{"compound": "La₂NiRhGe₄", "space_group": "Amm2, #38", "method": "ML-r2SCAN", "absorptive part of the interband relative permittivity at 1 eV": 24.1}
{"compound": "Y₄SnBiN", "space_group": "Cmcm, #63", "method": "ML-r2SCAN", "absorptive part of the interband relative permittivity at 1 eV": 18.0}
{"compound": "Sc3PC", "space_group": "Cmcm", "method": "ML-r2SCAN", "absorptive part of the interband relative permittivity at 1 eV": 10.4}
{"compound": "Sr₆Ag₂Ge₂MoPd₄", "space_group": "Cmmm, #65", "method": "ML-r2SCAN", "absorptive part of the interband relative permittivity at 1 eV": 23.5}